Predictions of a model fitted to DFT for known or invented materials.

| Crystal | Space group | Method | Valence spin splitting [meV] |
|---|---|---|---|
| RhI2Cl | Pnna | ML-r2SCAN+SOC | 0.00 |